* Pt (100)/single-layer MoSi$_{2}$N$_{4}$ junction: ML-r2SCAN+rVV10 unrelaxed work of adhesion 0.58 J m⁻²
* Ag (100)/single-layer SnSe junction: ML-r2SCAN+rVV10 unrelaxed work of adhesion 0.89 J m⁻²
* Ta (110)/single-layer GaTe junction: ML-r2SCAN+rVV10 unrelaxed work of adhesion 1.58 J m⁻²
* NiSi$_{2}$ (110)/single-layer ZrS$_{2}$ junction: ML-r2SCAN+rVV10 unrelaxed work of adhesion 0.39 J m⁻²
* monolayer ZrS3 on CoSi2(111): ML-r2SCAN+rVV10 unrelaxed work of adhesion 0.32 J m⁻²
* Ru (10-10)/single-layer BiOBr junction: ML-r2SCAN+rVV10 unrelaxed work of adhesion 0.71 J m⁻²
* Os (10-10)/single-layer α-In$_{2}$Se$_{3}$ (tetrahedral In down) junction: ML-r2SCAN+rVV10 unrelaxed work of adhesion 4.05 J m⁻²
* monolayer MoSe2 on NiSi2(110): ML-r2SCAN+rVV10 unrelaxed work of adhesion 0.37 J m⁻²
* HfSiS/single-layer MoSSe (Se side down) junction: ML-r2SCAN+rVV10 unrelaxed work of adhesion 0.30 J m⁻²
* Ti$_{2}$CCl$_{2}$/single-layer TiS$_{3}$ junction: ML-r2SCAN+rVV10 unrelaxed work of adhesion 0.28 J m⁻²
* Ni (111)/single-layer PtSe$_{2}$ junction: ML-r2SCAN+rVV10 unrelaxed work of adhesion 1.63 J m⁻²
* monolayer α-In2Se3 (octahedral In down) on Fe(110): ML-r2SCAN+rVV10 unrelaxed work of adhesion 3.93 J m⁻²
* HfSiS/single-layer PtSe$_{2}$ junction: ML-r2SCAN+rVV10 unrelaxed work of adhesion 0.30 J m⁻²
* Cu (100)/single-layer WSi$_{2}$N$_{4}$ junction: ML-r2SCAN+rVV10 unrelaxed work of adhesion 0.48 J m⁻²
* NbS$_{2}$/single-layer ZrS$_{2}$ junction: ML-r2SCAN+rVV10 unrelaxed work of adhesion 0.26 J m⁻²
* NiSi$_{2}$ (110)/single-layer GaS junction: ML-r2SCAN+rVV10 unrelaxed work of adhesion 0.31 J m⁻²
* monolayer PtTe2 on TaC(100): ML-r2SCAN+rVV10 unrelaxed work of adhesion 0.96 J m⁻²
* Ni (100)/single-layer SnS$_{2}$ junction: ML-r2SCAN+rVV10 unrelaxed work of adhesion 5.74 J m⁻²
* Pd (100)/single-layer MoTe$_{2}$ junction: ML-r2SCAN+rVV10 unrelaxed work of adhesion 1.71 J m⁻²
* Pd (110)/single-layer ZrSe$_{3}$ junction: ML-r2SCAN+rVV10 unrelaxed work of adhesion 2.03 J m⁻²
* Ta (110)/single-layer HfS$_{2}$ junction: ML-r2SCAN+rVV10 unrelaxed work of adhesion 2.54 J m⁻²
* Sb (0001)/single-layer MoSSe (Se side down) junction: ML-r2SCAN+rVV10 unrelaxed work of adhesion 0.24 J m⁻²
* monolayer phosphorene on IrO2(110): ML-r2SCAN+rVV10 unrelaxed work of adhesion 2.65 J m⁻²
* TiN (110)/single-layer GeS junction: ML-r2SCAN+rVV10 unrelaxed work of adhesion 3.38 J m⁻²
* ZrSiTe/single-layer BiOBr junction: ML-r2SCAN+rVV10 unrelaxed work of adhesion 0.21 J m⁻²
* Pd (100)/single-layer PtTe$_{2}$ junction: ML-r2SCAN+rVV10 unrelaxed work of adhesion 2.06 J m⁻²
* Pd (100)/single-layer Bi$_{2}$Se$_{3}$ junction: ML-r2SCAN+rVV10 unrelaxed work of adhesion 2.35 J m⁻²
* AuAl$_{2}$ (111)/single-layer BiOCl junction: ML-r2SCAN+rVV10 unrelaxed work of adhesion 0.35 J m⁻²
* Pt (111)/single-layer SnSe$_{2}$ junction: ML-r2SCAN+rVV10 unrelaxed work of adhesion 1.90 J m⁻²
* Ga (010)/single-layer α-In$_{2}$Se$_{3}$ (octahedral In down) junction: ML-r2SCAN+rVV10 unrelaxed work of adhesion 1.82 J m⁻²
* Ti$_{3}$C$_{2}$Cl$_{2}$/single-layer ZrNCl junction: ML-r2SCAN+rVV10 unrelaxed work of adhesion 0.23 J m⁻²
* Nb (110)/single-layer SnS$_{2}$ junction: ML-r2SCAN+rVV10 unrelaxed work of adhesion 8.47 J m⁻²